- Cu3VSe4 (space group P-43m), Mg on Cu's site, in the growth that favours it most: ML-r2SCAN with HSE06 band edges (remark: further charges may be stable) defect formation energy E^f for a mid-gap Fermi level 1.29 eV
- LiTaO3 (space group R3c), N on O's site, in the growth that favours it most: ML-r2SCAN with HSE06 band edges (remark: further charges may be stable) defect formation energy E^f for a mid-gap Fermi level 1.90 eV
- cubic Cd$_3$MgTe$_4$ (space group P-43m, #215), K at an interstitial site: an ML model of the study of a defect (r2SCAN+rVV10, against HSE06's band edges) (remark: further charges may be stable) formation energy of the defect with the Fermi level at mid-gap, under growth conditions that favour it 0.94 eV
- CeO2 (space group Fm-3m), Ta on Ce's site, in the growth that favours it most: ML-r2SCAN with HSE06 band edges (remark: further charges may be stable) defect formation energy E^f for a mid-gap Fermi level 0.05 eV
- AlGaTeO6 (space group P312), Ga vacancy, in the growth that favours it most: ML-r2SCAN with HSE06 band edges (remark: further charges may be stable) defect formation energy E^f for a mid-gap Fermi level 5.78 eV
- rhombohedral InSiTe (space group R-3m, #166), N dopant on a Te site, in the growth that favours it most: ML-r2SCAN+rVV10 with HSE06 band edges (remark: further charges may be stable) defect formation energy E^f for a mid-gap Fermi level 2.80 eV
- tetragonal SiS$_2$ (space group I-42d, #122), missing S atom, in the growth that favours it most: ML-r2SCAN with HSE06 band edges (remark: further charges may be stable) defect formation energy E^f for a mid-gap Fermi level 1.52 eV
- monoclinic Y$_4$C$_7$ (space group P2$_1$/c, #14), Sn dopant on a C site, in the growth that favours it most: ML-r2SCAN with HSE06 band edges (remark: further charges may be stable) defect formation energy E^f for a mid-gap Fermi level 2.59 eV